Estimates from a network trained on simulations for materials that may not exist (not simulated directly)

formula & space group & case & method & remark & result \\
\hline
amorphous Al0.7Ca0.3O1.35 on Si & - & - & ML-r²SCAN with hybrid band edges & a learned potential made the glass; this method failed a lab check & conduction-edge offset (Al0.7Ca0.3O1.35 relative to Si) 1.68 eV \\
LiIrO2 & P21/m & - & ML-r²SCAN & - & estimated VBM–CBM gap 1.85 eV \\
MgB2S6 bilayer & - & - & ML-r²SCAN+rVV10 & this method failed a lab check & work of separation W_sep 0.250 J/m² \\
In3K2LiF12 & R-3m & (10-14) facet & ML-r²SCAN & - & IP 8.41 eV \\